Estimated by a model fitted to DFT

polar orthorhombic HfO2, Na on Hf's site next to Ti on Hf's site / ML-estimated HSE06 (remark: shallow levels aren't counted) / thermodynamic 0/-1 level above the valence band: 0.94 eV
HfZrO4 (space group Pc), La at a site normally held by Zr immediately neighbouring Sb substituting for Hf, an ordered alloy / surrogate HSE06 / binding energy (positive if they attract) (La_Zr(-1) + Sb_Hf(-1) → La_Zr–Sb_Hf(-2)): 0.06 eV
4H-SiC (space group P63mc), Cl on C's site next to interstitial Co / ML-HSE06 (remark: shallow levels aren't counted) / +1/0 thermodynamic level (from VBM): 2.3 eV
wurtzite AlN (space group P63mc), Se_N-Sr_Al complex / surrogate HSE06 (remark: shallow levels aren't counted) / transition level above valence band (+2/0): 1.12 eV
wurtzite ZnO, Ga on Zn's site next to P on Zn's site / ML-predicted HSE06 / association energy for Ga_Zn(+1) + P_Zn(+1) → Ga_Zn–P_Zn(+2): -0.39 eV
InGaZnO4 (space group P2/m), nearest-neighbour configuration of P substituting for Zn and the Si_Ga substitutional defect, an ordered alloy / estimated HSE06 / fixed-charge binding energy for P_Zn(+1) + Si_Ga(+1) → P_Zn–Si_Ga(+2): -0.11 eV
Sc2O3 (space group Ia-3), Se_O with a neighbouring V_O with charge +2, bixbyite / estimated r2SCAN / energy barrier for diffusion (excluding formation): 2.22 eV
β-Si3N4, K in place of one Si atom paired with a Lu atom occupying a Si site / surrogate HSE06 / complex binding energy with E_F at the conduction band's bottom: -3.33 eV
α-quartz SiO2 (space group P3221), nearest-neighbor pair of a Na atom occupying a Si site and Cd on the Si site / ML-estimated HSE06 (remark: shallow levels aren't counted) / transition level above valence band (0/-1): 2.41 eV
germanium, complex of N substituting for Ge and O substituting for Ge / surrogate HSE06 / neutral complex dissociation energy: 2.18 eV
alpha-quartz GeO2 (space group P3121), N on O's site next to Ti on Ge's site / ML-estimated HSE06 (remark: shallow levels aren't counted) / 0/-1 ionization level above the VBM: 3.42 eV
bulk hexagonal BN, nearest-neighbour pair of Mg substituting for B and Zr on the B sublattice / ML-HSE06 (remark: shallow levels aren't counted) / 0/-1 level, VBM-referenced: 4.49 eV